Estimates from a network trained on simulations for known or invented materials (not calculations).

compound & symmetry & theory & tensile surface stress averaged over directions [N/m] \\
\hline
(102)-oriented LiVSi surface & #129 & ML-DFT (r2SCAN) & 0.3 \\